Machine-learning estimates, not calculations

Q: What does estimated r2SCAN+rVV10 give for an Ir(110)/Sr2Si(001) junction (remark: this method failed a lab check: work of separation)?
A: The work of separation is 3.19 J/m².